Predictions of a model fitted to DFT for known or invented materials (not first-principles results).

Formula & Symmetry & Functional & Optical reflectivity R at 633 nm [%] \\
\hline
Mg2Sc12In3Fe11Sn6 & R3m & ML-r2SCAN & 49.8 \\
SiIrO & C2/m & ML-r2SCAN & 39.3 \\
AsPtGe2 & P6/mmm & ML-r2SCAN & 62.5 \\
Y3Zr & I4/mmm & ML-r2SCAN & 55.6 \\
PrCuNi4 & F-43m & ML-r2SCAN & 63.8 \\
RuRh2Pt & I-4m2 & ML-r2SCAN & 80.2 \\
CRu2Bi & P-6 & ML-r2SCAN & 54.5 \\
IrInSn3 & C2/m & ML-r2SCAN & 60.0 \\
Sr8In3Ge4Pt9 & P2_12_12_1 & ML-r2SCAN & 50.7 \\
AlNb & P2_1/m & ML-r2SCAN & 55.6 \\
Cu2ZrS4 & P-42m & ML-r2SCAN+rVV10 & 19.8 \\
Co2TiIn & Fm-3m & ML-r2SCAN & 50.3 \\
MnCu7PtAu7 & P4/nmm & ML-r2SCAN & 67.6 \\
Si2Pt3ZrSn4 & P-4m2 & ML-r2SCAN & 55.6 \\
Zr6RuIn & I4/mmm & ML-r2SCAN & 59.2 \\
Zr3GeP & P6_3/mmc & ML-r2SCAN & 53.2 \\
BaPd2P3 & P21/c & ML-r2SCAN & 42.7 \\
Nb5Ga3 & I4/mcm & ML-r2SCAN & 53.8 \\
Mn2Ni3Zn & Cmmm & ML-r2SCAN & 54.4 \\
Zr4Ir3Pt & Pm & ML-r2SCAN & 49.1 \\
Ba2Mg4Pd2Rh2Au & Amm2 & ML-r2SCAN & 56.2 \\
Sr2Ag3GaCr4 & P-4m2 & ML-r2SCAN & 55.3 \\
Hf3CoAg3Rh4Au & Pmmm & ML-r2SCAN & 54.7 \\
La3Lu3Cr2N2 & Ima2 & ML-r2SCAN & 50.3 \\
MgCoIr3 & I4mm & ML-r2SCAN & 65.9 \\
In6Cu3Ag10As3Se8 & P-4m2 & ML-r2SCAN & 34.8 \\
Ti4Te5O & C2/m & ML-r2SCAN & 44.0 \\
Hf2MnPd & P4/mmm & ML-r2SCAN & 50.1 \\
Ag5Sc7 & Pm & ML-r2SCAN & 53.8 \\
Gd2Pd & Pnma & ML-r2SCAN & 53.6 \\
W2ReSi6 & Fmmm & ML-r2SCAN & 43.5 \\
ZnIn2SnSb4 & P-42c & ML-r2SCAN+rVV10 & 40.7 \\